Approximate values from a learned model for materials that may not exist

| compound | symmetry | case | method | surface energy per unit area [J/m^2] |
|---|---|---|---|---|
| NiMg9Zn2 | I41/amd | (100) surface | ML-PBEsol | 0.85 |